Values estimated by a neural network for possibly hypothetical materials (not first-principles results).

an ML model of a learned potential run on amorphous Mg59As38Ti3 oxynitride with 9% N finished: mass density = 3.53 g/cm³
ML-r2SCAN+rVV10 run on Cs2RuBr6 (#12), (11-1)-oriented surface, from the bulk band edges finished: ionization potential (IP) = 5.70 eV
ML-hybrid DFT (HSE06) run on C26H28O4 (#2) finished: static ε_r = 3.75
ML-r2SCAN with HSE06 band edges run on Nb4N5/Ge (001) Schottky junction (remark: this method failed a lab check) finished: electron barrier height = 0.73 eV
ML-DFT (r2SCAN) run on Nd5Ni2Bi (#140) finished: K_0 = 51.8 GPa
ML-DFT (r2SCAN) run on Si17N18 (#8) finished: ion-clamped dielectric constant = 4.95
ML-DFT (r2SCAN) run on amorphous SiO2/HfO2 with an oxide layer of 50% La and 50% P (remark: a learned potential made the glass; this method failed a lab check; the HfO2 is largely crystalline) finished: gate threshold voltage shift = -0.490 V
ML-r2SCAN+rVV10 run on KTlGa2S4 (#15) (remark: without LO-TO splitting) finished: highest Γ-point phonon frequency = 396 1/cm
ML-DFT (r2SCAN) run on Hf3Ag2Zn2 (C2/m) finished: estimated electronic band gap = 0.00 eV
ML-DFT (r2SCAN) run on CsTiGaTc4 (#166) finished: K_0 = 66 GPa
ML-r2SCAN with HSE06 band edges run on Hf3Ge2/AlGaN2 (000-1) Schottky junction (remark: this method failed a lab check) finished: electron barrier height = 1.89 eV
ML-DFT (r2SCAN) run on Sr3Ga2O6 (I4/mmm), (001) surface finished: γ_surf = 0.77 J m⁻²